# Machine-learning estimates for possibly hypothetical materials (not calculations)

| Compound | Theory | Remark | ε_s |
|---|---|---|---|
| amorphous Y73Fe27 oxide | ML-r2SCAN meta-GGA | a learned potential made the glass | 18.2 |